# Output of a DFT surrogate (not simulated directly)

With ML-DFT-r2SCAN, we obtain for NH$_{4}$Li$_{2}$Be$_{2}$F$_{7}$ [Pnma] a hole effective mass of 17.4 mₑ.

With ML-DFT-r2SCAN, we obtain for a neutral vacancy on the niobium sublattice in NbRu$_{3}$ [Pm$\bar{3}$m] (in the niobium-rich limit) a defect formation enthalpy ΔH$_{f}$ of 3.96 eV.